ML-DFT (r2SCAN) gives SrRh2Ga9 intermetallic (I4_1/amd) a bulk elastic modulus of 93 GPa. ML-DFT (r2SCAN) predicts that a dilute La solute in Mo (Im-3m) has a solution energy relative to the elemental solute of 3.39 eV. ML-DFT (r2SCAN) gives Sr3Pd4Al4 intermetallic (Immm) a ΔEf of -0.69 eV atom⁻¹. ML-r2SCAN with HSE06 band edges predicts that an O vacancy in calcium metavanadate (CaV2O6) (P-31m) (remark: further charges may be stable) has a (−/0) CTL above the VBM of 2.69 eV. ML-r2SCAN+rVV10 gives SiB3(110) [Imma] with a CdGeAs2(100) [I-42d] overlayer (remark: this method failed a lab check) a work of separation per unit area of 1.90 J/m2. ML-r2SCAN+rVV10 predicts that Cs4Sb2Se9 (C2/c) has a mean κ_lat at room temperature with no phonon–isotope scattering (r2SCAN phonon BTE) of 0.315 W/(m K). ML-DFT (r2SCAN) gives the (010) surface of Ba3ReO5Cl2 (Cmcm) (from the bulk band edges) an E_vac − E_VBM of 3.77 eV. an ML model of a dielectric-dependent hybrid with spin–orbit coupling gives the PbZrxTi1−xO3 (x = 0.75)/BaxCa1−xZrO3 (x = 0.5) interface on a (001) PbZr0.75Ti0.25O3 substrate (remark: this method failed a lab check) a barrier height for holes going from PbZr0.75Ti0.25O3 to Ba0.5Ca0.5ZrO3 of 1.26 eV. ML-r2SCAN with HSE06 band edges gives ZrW2 in contact with AlAs(001) (remark: this method failed a lab check) a Schottky barrier to the conduction band of 0.69 eV. ML-HSE06 with spin–orbit coupling predicts that GaSb/In0.5Ga0.5P0.5Sb0.5 on GaSb(001) (remark: this method failed a lab check) has a barrier height for holes going from GaSb to In0.5Ga0.5P0.5Sb0.5 of 0.29 eV. ML-r2SCAN+rVV10 predicts that MgBr2(0001) [P-3m1] with a NbAs(101) [I4_1md] overlayer, fit 2 (remark: this method failed a lab check) has a work of separation per unit area of 0.27 J/m2. ML-DFT (r2SCAN) predicts that the (031) surface of Y2Cu3Ge5 (Amm2) has a surface energy of 0.99 J/m2. ML-DFT (r2SCAN) gives Ge2Mg3 (P4132) (remark: without LO-TO splitting) a highest optical phonon frequency at Γ of 288 1/cm. ML-DFT (r2SCAN) predicts that CaSb2Te4 (R-3m) has a conduction-band effective mass of 0.224 m_e. ML-r2SCAN+rVV10 predicts that GaAs(111)A [F-43m] with a RbH(110) [Fm-3m] overlayer, fit 2 (remark: this method failed a lab check) has a work of separation per unit area of 1.08 J/m2. ML-r2SCAN+rVV10 with HSE06 band edges predicts that InAs(110) [F-43m] deposited on InGaAs2(001) [P-4m2] [zincblende (100)], fit 2 has a barrier height for holes going from InAs to InGaAs2 of -0.17 eV. ML-DFT-PBEsol predicts that CsSr2I5 (cesium strontium iodide) (I4/mcm) has a ΔEf of -1.65 eV atom⁻¹. ML-DFT (r2SCAN) gives the (31-42) surface of PuSc7Cl12 (R-3) a WF of 3.36 eV. ML-r2SCAN on a learned potential's paths gives diffusion of interstitial Ga in NiGa2 intermetallic (P6_422) (path: the easiest) an activation barrier for hopping of 0.19 eV. ML-DFT (r2SCAN) predicts that a (011) slab of TaV6Ru5 intermetallic (Immm) has a WF of 4.03 eV. ML-DFT (r2SCAN) gives a (001) slab of Ag5Au4Zn4 intermetallic (I4/m) a *CO adsorption energy ΔE from r2SCAN of -0.34 eV. ML-r2SCAN with HSE06 band edges predicts that substitutional Mg on the P site in rubidium beryllium phosphate (RbBePO4) (Pna2_1) (remark: further charges may be stable) has a (−/0) CTL above the VBM of 2.22 eV. ML-DFT (r2SCAN) gives amorphous Ti58La21Nb12Si9 oxide (remark: a learned potential made the glass) a static relative permittivity of 24.6. ML-DFT (r2SCAN) predicts that Sr2FrIO6 (R3) (absolute temperature 300 K) has a lattice thermal conductivity κl in the absence of isotopic disorder of 1.63 W/(m K).